CaH2 (No. 136) | ML-DFT (r2SCAN) | optical index n: 1.9
HgBeS2(1 0 1) surface (No. 122), from the bulk band edges | ML-DFT (r2SCAN) | E_vac − E_CBM: 4.6 eV
AlCrGaCoB4S12 (No. 82), at 300 K | ML-r2SCAN+U | thermal diffusivity of the lattice: 6 mm²/s
Ir5InSe (No. 123) | ML-DFT (r2SCAN) | DOS at the Fermi level: 0.67 per eV per atom